Surrogate-model predictions

crystal; method; remark; result
LuIr2 (100) [Fd-3m] on Sc4C3 (100) [I-43d]; estimated r2SCAN+rVV10; this method failed a lab check: work of separation; work of interfacial separation 3.56 J/m²
Pt3Si (110) [C2/m] on Cd (0001) [P63/mmc]; estimated r2SCAN+rVV10; -; work of interfacial separation 2.22 J/m²
As (0001) [R-3m] on ZrPtGe (001) [Pnma]; estimated r2SCAN+rVV10; -; work of interfacial separation 1.33 J/m²
Li (100) [Im-3m] on TmMg (100) [Pm-3m]; estimated r2SCAN+rVV10; -; work of interfacial separation 1.46 J/m²
TmAu (100) [Pm-3m] on NiAs (10-11) [P63/mmc]; estimated r2SCAN+rVV10; -; work of interfacial separation 3.33 J/m²
WP2 (010) [Cmc21] on Rb2PtS2 (001) [Immm]; estimated r2SCAN+rVV10; this method failed a lab check: work of separation; work of interfacial separation 0.53 J/m²
Nb4N5 (001) [I4/m] on SnTe (100) [Fm-3m]; estimated r2SCAN+rVV10; this method failed a lab check: work of separation; work of interfacial separation 0.93 J/m²
LaSn3 (100) [Pm-3m] on BaNb4O6 (001) [P4/mmm]; estimated r2SCAN+rVV10; -; work of interfacial separation 1.29 J/m²
Tb (10-10) [P63/mmc] on Ni2Ge (101) [Pnma]; estimated r2SCAN+rVV10; -; work of interfacial separation 3.41 J/m²
PdGe (011) [Pnma] on Nb (110) [Im-3m]; estimated r2SCAN+rVV10; -; work of interfacial separation 3.27 J/m²
TaAs (103) [I41md] on Bi (01-12) [R-3m]; estimated r2SCAN+rVV10; -; work of interfacial separation 0.78 J/m²
Mg (10-11) [P63/mmc] on Co2FeAl (110) [Fm-3m]; estimated r2SCAN+rVV10; -; work of interfacial separation 2.48 J/m²
PtSb (10-10) [P63/mmc] on PbBrF (001) [P4/nmm]; estimated r2SCAN+rVV10; this method failed a lab check: work of separation; work of interfacial separation 0.26 J/m²
P-43m Cu3VSe4(100) on Fd-3m MgAl2O4(100); estimated r2SCAN+rVV10; -; work of interfacial separation 0.8 J/m²
Zn (10-10) [P63/mmc] on MgV2O6 (10-1) [C2/m]; estimated r2SCAN+rVV10; this method failed a lab check: work of separation; work of interfacial separation 0.65 J/m²
Y2Si2O7 (111) with a Cu (001) overlayer; estimated r2SCAN+rVV10; this method failed a lab check: a work of adhesion's change between two substrates; work of separation (WoS) 0.92 J/m²